Approximate values: calculated results with some random noise added.

Question: For Te in place of As at the interface of AlAs on GaAs(001) (1.56×10¹⁴ per cm²), what is the dopant energy in bulk AlAs relative to bulk GaAs in approximate HSE? Answer: about 0.01 eV.
For a system consisting of the interface between the Si₀.₇₅Ge₀.₂₅ film and the Si(001) substrate (remark: the alloy is an ordered stand-in), the approximate r²SCAN conduction band discontinuity ΔEc (positive if higher in Si₀.₇₅Ge₀.₂₅) is about -0.03 eV.
According to approximate r²SCAN, the Qd for Ta-vacancy-assisted migration of Ta-site In in bcc tantalum (Im-3m, cubic) equals about 4.41 eV.
The barrier to long-range migration in three dimensions obtained with approximate HSE for interstitial Ge (Geᵢ) diffusion in cuprite cuprous oxide (Pn-3m, cubic, charge state +2) is 0.93 eV.
At the approximate HSE06 with spin–orbit coupling level, the valence band discontinuity ΔEv (positive if higher in Hg₀.₁₈₇₅Cd₀.₈₁₂₅S₀.₇₅Te₀.₂₅) for the interface of Hg₀.₁₈₇₅Cd₀.₈₁₂₅S₀.₇₅Te₀.₂₅ with In₀.₀₆₂₅Al₀.₁₈₇₅Ga₀.₇₅Sb, (110) orientation, at the in-plane lattice constant of GaSb is -1.16 eV.
The entry for O-site N paired with Hf-site Sn in monoclinic hafnium oxide (P2₁/c, monoclinic) (remark: some electrons of N_O–Sn_Hf(-3) may be the host's own) records the approximate r²SCAN binding energy of the complex (> 0 is attractive) for N_O⁻ + Sn_Hf²⁻ ⇌ (N_O–Sn_Hf)³⁻ as about -0.8 eV.
The approximate HSE number for the binding energy of the complex (> 0 is attractive) for Ca_Zr²⁻ + Ge_Zr²⁻ ⇌ (Ca_Zr–Ge_Zr)⁴⁻ of Ca on Zr's site next to Ge on Zr's site in monoclinic ZrO2 (P21/c) is -0.89 eV.
The approximate HSE data give the binding energy of the complex (> 0 is attractive) for neutral defects for Hf-site Al paired with Hf-site Ta in hafnium oxide (Pca2₁, orthorhombic) as about 3.79 eV.
Applied to interstitial Zr (Zrᵢ) diffusion in β-silicon nitride (P6₃/m, hexagonal, charge state +2, unpaired electrons: 2), approximate r²SCAN gives the barrier to migration in the [0 0 1] direction as about 0.83 eV.
In approximate PBE0, the binding energy of the complex (> 0 is attractive) for Ba_Hf⁰ + La_Hf⁰ ⇌ (Ba_Hf–La_Hf)⁰ associated with Hf-site Ba paired with Hf-site La in monoclinic hafnium oxide (P2₁/c, monoclinic) (remark: the host may rearrange around Ba_Hf–La_Hf(0); the host may rearrange around Ba_Hf(0)) is -0.03 eV.
For the valence band discontinuity ΔEv (positive if higher in MoSe₂) of CaFI/MoSe₂ bilayer (remark: this method failed a lab check: barrier for holes), approximate r2SCAN+rVV10 with HSE06 band edges yields about 1.9 eV.
For substitutional S on Ge or Si sites at the Si₀.₅Ge₀.₅/Si(111) interface (1.95×10¹⁴/cm²) (remark: the alloy is an ordered stand-in), the impurity energy in bulk Si₀.₅Ge₀.₅ relative to bulk silicon expected from approximate r²SCAN is about 0.18 eV.
In the approximate HSE description of Al on Ti's site next to Nb on Ti's site in rutile TiO2 (P42/mnm) (remark: sensitive to the host's soft mode), the binding energy of the complex (> 0 is attractive) for neutral defects is 3.01 eV.
The approximate r²SCAN number for the segregation energy relative to bulk silicon of interstitial Cu at the Si₀.₅Ge₀.₅/Si(111) interface (0.65×10¹⁴/cm²) (remark: another sort of site lies lower; the alloy is an ordered stand-in) is -0.01 eV.
Next is the Fm-3m Mg₂Si(111)/Pnma Sb₂Se₃(100) heterointerface, where approximate r2SCAN+rVV10 with HSE06 band edges puts the conduction band discontinuity ΔEc (positive if higher in Mg₂Si) at about 0.24 eV.
For the valence band discontinuity ΔEv (positive if higher in Si₃N₄) of P31c Si3N4(10-10) on Fm-3m Na2S(110), approximate r2SCAN+rVV10 with HSE06 band edges yields 0.0 eV.
Estimated conduction band discontinuity ΔEc (positive if higher in AlSb) for the interface of In₀.₂₅Al₀.₇₅Sb with AlSb, (001) orientation, at the in-plane lattice constant of In₀.₂₅Al₀.₇₅Sb (approximate HSE06 with spin–orbit coupling): about -0.15 eV.
Result for O-site C paired with a H interstitial defect in bixbyite indium oxide (remark: C_O–H_i(+7) may not be converged; the host may rearrange around C_O–H_i(+5); C_O–H_i(+5) may not be converged), approximate HSE level, E(5+/7+) - E_VBM: about 1.5 eV.
